These calculated values have been blurred a little, so none is exact

- 4H-SiC, P on Si's site next to interstitial N: approximate HSE06 (remark: N_i can rearrange into a lower defect) pair binding energy for a Fermi level at the conduction band's bottom 0.96 eV
- monoclinic HfO2, F_i interstitial beside silicon substituting for hafnium: approximate HSE06 (remark: Si_Hf–F_i can rearrange into a lower defect; F_i can rearrange into a lower defect) energy lowering upon pairing, Si_Hf(0) + F_i(-1) → Si_Hf–F_i(-1) 0.67 eV